Formula & Space group & Theory & Ionization potential [eV] \\
\hline
(010)-oriented monoclinic K₅NbO₅ surface & C2/m & ML-DFT (r2SCAN) & 2.62 \\
(112̄0)-oriented rhombohedral ZnAlSbSe surface & R3m & ML-DFT (r2SCAN) & 5.21 \\